Output of a DFT surrogate

Q: What does ML-r2SCAN give for Cs<sub>2</sub>O<sub>7</sub>Pa<sub>2</sub>Sr (I4/mmm)?
A: The ε(0) is 19.0.

Q: What does ML-r2SCAN give for BrH<sub>3</sub>Li<sub>4</sub>O<sub>3</sub> (P2<sub>1</sub>/m) (remark: without LO-TO splitting)?
A: The top zone-centre optical mode is 3775 1/cm.